Estimates, from a fitted model

ML-estimated fundamental gap [electron-volts]:
rubidium zirconium silver sulfide RbZrAgS<sub>3</sub> = 1.82
LaLiTeS<sub>4</sub>Ge<sub>2</sub> = 1.94